a-(SiO₂)₀.₇₉₄(TiO₂)₀.₁₄₈(K₂O)₀.₀₅₈ was studied in ML-r2SCAN+rVV10 (remark: a learned potential made the glass), where its energy of formation ΔEf equals -3.00 eV atom⁻¹.

amorphous La82Na12Si6 oxynitride with 50% N was studied in ML-r2SCAN+rVV10 (remark: a learned potential made the glass), where its energy of formation ΔEf equals -2.33 eV atom⁻¹.